At the ML-r2SCAN meta-GGA level, amorphous SiO2/HfO2 with an oxide layer of 50% Ba and 50% Na (remark: a learned potential made the glass; this method failed a lab check; the HfO2 is largely crystalline) shows a threshold voltage shift ΔV_th of -1.50 V. At the ML-r2SCAN meta-GGA level, amorphous SiO2/HfO2 with an oxide layer of 75% Dy and 25% Y (remark: a learned potential made the glass; this method failed a lab check; the HfO2 is largely crystalline) shows a threshold voltage shift ΔV_th of -0.39 V. At the ML-r2SCAN meta-GGA level, the a-SiO2/rubidium oxide/a-HfO2 heterostructure with an interlayer cation sheet density of 3.6×10¹⁴ cm⁻² (remark: a learned potential made the glass; this method failed a lab check; the HfO2 is largely crystalline) shows a threshold voltage shift ΔV_th of -2.19 V. According to ML-r2SCAN meta-GGA, amorphous SiO2/HfO2 with a mixed-oxide dipole layer (50% Ce, 50% Sr) (remark: a learned potential made the glass; this method failed a lab check; the HfO2 is largely crystalline) has a threshold voltage shift ΔV_th of -0.73 V.